Properties predicted by machine learning (not first-principles results)

When the (010) surface of VGeO4 (space group Cmmm) is calculated with ML-r²SCAN+U, the surface energy σ is 0.8 J m-2.
We ran ML-r²SCAN+rVV10 with HSE06 band edges on the R3̄m BaGeF₆(112̄0)/F4̄3m CdTe(100) interface and found that its valence band discontinuity ΔE_v (positive if higher in BaGeF₆) is -5.6 eV.
When a neutral selenium vacancy in AgAs₂In₃Se₂ (space group No. 115) (at the Se-rich extreme) is calculated with ML-r²SCAN+rVV10, the E_f is 2.4 eV.
We ran ML-r²SCAN on Ag₃GaMg₄ (space group No. 123) and found that its shear modulus μ is 26 GPa.
We ran ML-r²SCAN on La2Mg3Cu4 (space group C2/m) and found that its compression modulus is 56 GPa.
We ran ML-r²SCAN+rVV10 with HSE06 band edges on antisite manganese on the selenium sublattice in MnS₂Se₂V₂ (space group No. 12) (at the defect's most favorable μ limit) (remark: further charges may be stable) and found that its defect formation energy at mid-gap is 2.1 eV.
When Fm-3m TiN(100) on P-4m2 Si3Ge(210) [diamond structure (310)] is calculated with ML-r²SCAN+rVV10 with HSE06 band edges (remark: this method failed a lab check), the Schottky barrier to the conduction band is 0.7 eV.
When FGaO₄S (space group No. 15) is calculated with ML-r²SCAN+U, the effective mass of holes is 3 m_e.